ScTi2MoRh4 (space group P-3m1) was studied in ML-r2SCAN, where its rigidity modulus equals 55 GPa.
Within ML-r2SCAN+rVV10, amorphous Ti88Co12 oxynitride with 80% N (remark: a learned potential made the glass) is found to have a mass density (ρ) of 4.5 g/cm^3.
Within an ML model of the study of adsorption in HSE06 (starting from r2SCAN's structures), the (30-31) surface of Fe3InSn2 (space group P6/mmm) is found to have a HSE06 adsorption energy of H2O of -0.5 eV.
tetragonal Rb2HgO2(001) covered by 4H SiC(10-10) was studied in ML-r2SCAN+rVV10 (remark: this method failed a lab check), where its ideal work of separation equals 0.5 J/m^2.